Learned estimates of DFT results for materials that may not exist.

ML-r2SCAN+U run on V2(SeO4)3 in C2/c, no. 15 (remark: without LO-TO splitting) finished: highest phonon wavenumber at q = 0 (without LO–TO splitting) = 1003 cm⁻¹
ML-r2SCAN meta-GGA run on ordered Ti0.5Zr0.5C in P4/mmm, no. 123 (remark: without LO-TO splitting) finished: highest phonon wavenumber at q = 0 (without LO–TO splitting) = 635 cm⁻¹